Estimated by a model fitted to DFT

Within ML-r²SCAN+rVV10, the cubic Cs₂TeCl₆(110)/cubic Ge(111) interface is found to have a W_sep of 0.48 J m-2.
the cubic ThN(111)/tetragonal TaO₂(100) interface was studied in ML-r²SCAN+rVV10, where its W_sep equals 2.59 J m-2.
the cubic ScSe(100)/delafossite PtCoO₂(011̄2) interface was studied in ML-r²SCAN+rVV10, where its W_sep equals 2.58 J m-2.
the orthorhombic Cu₂SnTe₃(010)/tetragonal AlInAs₂(100) [zincblende (110)] interface was studied in ML-r²SCAN+rVV10 (remark: this method failed a lab check: work of separation), where its W_sep equals 1.23 J m-2.
Within ML-r²SCAN+rVV10, the high-temperature BaSiO₃(001)/cubic Xe(110) interface is found to have a W_sep of 0.16 J m-2.
Within ML-r²SCAN+rVV10, the cubic TiW(100) [bcc (100)]/hexagonal TiSe(101̄0) interface is found to have a W_sep of 2.41 J m-2.
the hexagonal Dy(0001)/L21 Co₂MnSn(111) interface was studied in ML-r²SCAN+rVV10, where its W_sep equals 3.84 J m-2.
the orthorhombic Pd₃S(110)/orthorhombic Ag₂SiO₃(011) interface was studied in ML-r²SCAN+rVV10 (remark: this method failed a lab check: work of separation), where its W_sep equals 1.8 J m-2.
the C11b TaNi₂(001)/zircon-type HfSiO₄(110) interface was studied in ML-r²SCAN+rVV10 (remark: this method failed a lab check: work of separation), where its W_sep equals 1.22 J m-2.
Within ML-r²SCAN+rVV10, the defect chalcopyrite ZnAl₂Se₄(001)/scheelite-type SrZnF₄(001) interface is found to have a W_sep of 1.18 J m-2.
Within ML-r²SCAN+rVV10, the bct In(101)/orthorhombic Ag₃Sn(100) interface is found to have a W_sep of 1.28 J m-2.
Pm-3m HfRu(100) on P63/mmc MnSb(10-10) was studied in ML-r²SCAN+rVV10, where its W_sep equals 2.93 J m-2.
the face-centered cubic Pt(110)/tetragonal Ga₂Te₅(121) interface was studied in ML-r²SCAN+rVV10 (remark: this method failed a lab check: work of separation), where its W_sep equals 2.65 J m-2.
Within ML-r²SCAN+rVV10, the monoclinic Pd₇Se₂(001)/hexagonal WS₂(0001) interface (remark: this method failed a lab check: work of separation) is found to have a W_sep of 0.63 J m-2.
the orthorhombic ZrPtGe(001)/tetragonal Mo₂N(100) interface was studied in ML-r²SCAN+rVV10, where its W_sep equals 3.32 J m-2.
F-43m AlSb(100) on P63/mmc MoTe2(0001) was studied in ML-r²SCAN+rVV10, where its W_sep equals 0.31 J m-2.
Within ML-r²SCAN+rVV10, the tetragonal Ni₃P(100)/orthorhombic ScSi(111) interface is found to have a W_sep of 3.03 J m-2.
the cubic PtAl(100)/orthorhombic GeAsSe(001) interface was studied in ML-r²SCAN+rVV10 (remark: this method failed a lab check: work of separation), where its W_sep equals 0.91 J m-2.
Within ML-r²SCAN+rVV10, the monoclinic Cu₆Sn₅(100)/face-centered cubic Ni(100) interface is found to have a W_sep of 3.26 J m-2.
Within ML-r²SCAN+rVV10, P63/mmc Dy(10-10) on R-3m Sr3P2O8(01-12) (remark: this method failed a lab check: work of separation) is found to have a W_sep of 1.49 J m-2.
the In(101)/rutile-type GeO₂(110) interface was studied in ML-r²SCAN+rVV10 (remark: this method failed a lab check: a work of adhesion's change between two substrates), where its W_sep equals 0.9 J m-2.
Within ML-r²SCAN+rVV10, Pb(001) on MoB(112) (α-MoB structure) (remark: this method has passed no lab check, and failed one on pairs that react) is found to have a W_sep of 1.71 J m-2.
Within ML-r²SCAN+rVV10, the Cu(001)/B-terminated ReB₂(0001) interface (remark: this method has passed no lab check, and failed one on pairs that react) is found to have a W_sep of 2.94 J m-2.
Within ML-r²SCAN+rVV10, the orthorhombic SrSn(111)/orthorhombic SrGd₂O₄(100) interface (remark: this method failed a lab check: work of separation) is found to have a W_sep of 0.75 J m-2.